Surrogate-model predictions

1. SnO2, Ge interstitial with charge +2, rutile: surrogate r2SCAN long-range migration barrier 0.97 eV
2. TiO2 [P42/mnm], vacancy-assisted Re on Ti sites (with V_Ti) in the -1 charge state, rutile: surrogate HSE06 hopping barrier for long-range diffusion 2.45 eV